Surrogate-model predictions

* cubic SiC (F-43m, No. 216), migration of the N_Si–V_Si pair, 3C, charge state 0: ML-r2SCAN migration barrier 6.2 eV
* β-Si3N4, complex formed by Zr replacing Si and an interstitial H atom: ML-predicted HSE06 (remark: shallow levels aren't counted) charge-state transition level (2-/3-) referenced to the VBM 5.54 eV
* hexagonal La2O3 (P-3m1, No. 164), complex formed by Mg replacing La and S replacing O: surrogate HSE06 complex binding energy (> 0 is attractive) for Mg_La[-] + S_O[2+] ⇌ (Mg_La-S_O)[+] 1.28 eV
* cubic BN, complex formed by Br replacing N and C replacing N: ML-HSE06 complex binding energy (> 0 is attractive) for neutral defects 4.64 eV
* zinc-blende GaAs (F-43m, No. 216), complex formed by Sr replacing Ga and an interstitial N atom: estimated HSE06 complex binding energy (> 0 is attractive) for Sr_Ga[-] + N_i[-] ⇌ (Sr_Ga-N_i)[2-] -0.08 eV
* cubic Sc2O3 (Ia-3), F on O's site next to Fe on Sc's site: ML-HSE06 complex binding energy (> 0 is attractive) for Fermi level at the conduction band minimum 0.49 eV
* wurtzite ZnO (P63mc, No. 186), complex formed by C replacing Zn and F replacing O: ML-predicted HSE06 complex binding energy (> 0 is attractive) for C_Zn[0] + F_O[+] ⇌ (C_Zn-F_O)[+] 0.95 eV
* zinc-blende CdTe (F-43m, No. 216), complex formed by Li replacing Cd and an interstitial Co atom: ML-predicted HSE06 (remark: shallow levels aren't counted) charge-state transition level (+/0) referenced to the VBM 0.55 eV